1. PbNaP₂O₇ (space group P2₁/c): ML-r2SCAN+U longitudinal wave speed cL 4.26 km/s
2. PrIr2P2 (space group I4/mmm): ML-DFT (r2SCAN) elastic modulus c11 318 GPa
3. intermetallic Y₆IrAl₂ (space group P-62m): ML-DFT (r2SCAN) normalized volume derivative of the magnetic moment, (V/M)(dM/dV) 0.15
4. actinium osmium hydride (AcOsH₅) (space group Cmcm): ML-r2SCAN + spin-orbit coupling valence-band spin splitting 0.00 meV
5. Y5Ga5Bi (space group P4/mmm): ML-DFT (r2SCAN) hyperbolic window width 0.000 eV
6. Mg3TaP4Ru6Rh (space group P3m1): ML-DFT (r2SCAN) average imaginary part of the interband relative permittivity (800–2500 nm) 23.4
7. scandium indium boride (Sc₃In₂B₄) (space group P-1): ML-DFT (r2SCAN) L* 76.1
8. Li4(AsO4)(OH) (space group Pnma): ML-DFT (r2SCAN) F_vib(298 K) 79 meV/atom